Surrogate-model predictions

crystal  theory  remark  separation work [J m⁻²]
cubic ScN (100) covered by cubic HfRu (110)  surrogate r2SCAN+rVV10  this method failed a lab check: work of separation  2.2
SiC (110) [F-43m] covered by cubic YSb (100)  surrogate r2SCAN+rVV10  this method failed a lab check: work of separation  1.9
Pm-3m TmMg(100) on Fm-3m TiN(100)  surrogate r2SCAN+rVV10  -  2.1
CrB-type NiB (010) covered by hexagonal Nb2AlC (10-10)  surrogate r2SCAN+rVV10  -  2.7
tetragonal TaAs (103) covered by tetragonal TiAl (001)  surrogate r2SCAN+rVV10  -  4.1
P4/mmm TiAlN2(001) [rock salt (100)] on I4mm BaSrTi2O6(110) [perovskite (100)]  surrogate r2SCAN+rVV10  this method failed a lab check: work of separation  3.8
CsCl-type LiTl (111) covered by cubic YSe (100)  surrogate r2SCAN+rVV10  -  0.9
fcc Pt (110) covered by hexagonal LaGa2 (10-11)  surrogate r2SCAN+rVV10  -  4.4